Mg5SnO4(BO3)2 (C2/m); ML-r2SCANh; electronic part of the relative permittivity (ε_el) 2.9
amorphous Pb–Ge–As–Se (31 at.% Pb, 55 at.% Ge, 8 at.% As and 6 at.% Se); ML-r2SCAN+rVV10 (remark: a learned potential made the glass); mass density (ρ) 6.7 g/cm³
largely disordered Ti3Ni on amorphous HfO2 with 2 O/nm² between them; ML-r2SCAN meta-GGA (remark: a learned potential made the glass); work of separation W_sep without relaxation 4.2 J/m2
CsTaIrReS3 (P21/m, monoclinic); ML-r2SCAN meta-GGA; ρ(300 K) 120 uOhm cm